Machine-learning estimates, not calculations

Interstitial Mo (Mo$_{\mathrm{i}}$) diffusion in bixbyite indium sesquioxide (Ia$\bar{3}$) (charge state +3) was studied in ML-predicted HSE06, where its migration barrier equals 1.81 eV.
In migration by the interstitial mechanism in Cu2O (Pn-3m) (cuprite, charge +3) was studied in estimated HSE06, where its migration barrier equals 0.61 eV.